Machine-learning estimates, not calculations

compound & functional & remark & work of separation [J/m²] \\
\hline
P63/mmc Os(10-11) on I-43d Cu15Si4(110) & estimated r2SCAN+rVV10 & - & 4.79 \\
P6422 TaSi2(10-10) on Pnma SrRuO3(100) & estimated r2SCAN+rVV10 & - & 3.11 \\
Au(001) deposited on HfN(110) & estimated r2SCAN+rVV10 & this method has passed no lab check, and failed one on pairs that react & 3.05 \\
ZrRh3(111)/Nb5Si3(101) junction & estimated r2SCAN+rVV10 & - & 4.68 \\
SnSe(010) [Cmcm]/Ba3TiS5(001) junction & estimated r2SCAN+rVV10 & - & 0.59 \\
Pt(110)/TbTe(100) junction & estimated r2SCAN+rVV10 & - & 3.15 \\
Sr3SiO(100)/ScAlO3(100) junction & estimated r2SCAN+rVV10 & - & 1.2 \\
FePt(100)/Pt2Te3(0001) junction & estimated r2SCAN+rVV10 & - & 1.61 \\
SrBi2Ta2O9(100)/WO3(001) junction & estimated r2SCAN+rVV10 & - & 1.05 \\
LaCuO3(01-12)/Cu2ZnSiTe4(001) junction & estimated r2SCAN+rVV10 & this method failed a lab check: work of separation & 1.12 \\
Ta6S(001)/ZrB2(11-20) junction & estimated r2SCAN+rVV10 & - & 5.51 \\
WSi2(001)/AlInN2(010) [wurtzite (10-10)] junction & estimated r2SCAN+rVV10 & this method failed a lab check: work of separation & 3 \\
RbTmS2(10-14)/GaPO4(10-10) junction & estimated r2SCAN+rVV10 & - & 0.59 \\
Hf(0001) deposited on WSi2(110) & estimated r2SCAN+rVV10 & this method has passed no lab check, and failed one on pairs that react & 4.53 \\
ScAlCO(01-12)/Bi2S3(100) junction & estimated r2SCAN+rVV10 & - & 0.61 \\
PdGa(110)/cubic SrZrO3(100) junction & estimated r2SCAN+rVV10 & this method failed a lab check: work of separation & 1.3 \\
HoTe(100)/Ta2Se(001) junction & estimated r2SCAN+rVV10 & - & 0.62 \\
NiSi(111)/Ca2Ge(011) junction & estimated r2SCAN+rVV10 & this method failed a lab check: work of separation & 2.06 \\
CaS(100)/InGaSb2(001) [zincblende (100)] junction & estimated r2SCAN+rVV10 & - & 0.48 \\
I4/mcm CoSn2(110) on Pnma IrGe(001) & estimated r2SCAN+rVV10 & - & 2.24 \\
Zr(0001) deposited on S-terminated Ti2SC(0001) & estimated r2SCAN+rVV10 & this method has passed no lab check, and failed one on pairs that react & 3.45 \\
CoAl(110) on Li3PO4(010) (lithiophosphate structure) & estimated r2SCAN+rVV10 & this method failed a lab check: a work of adhesion's change between two substrates & 0.52 \\
Cd(0001)/BeO(0001)B junction & estimated r2SCAN+rVV10 & this method failed a lab check: work of separation & 0.62 \\
AuSn4(001)/Fe2B(101) junction & estimated r2SCAN+rVV10 & - & 2.41 \\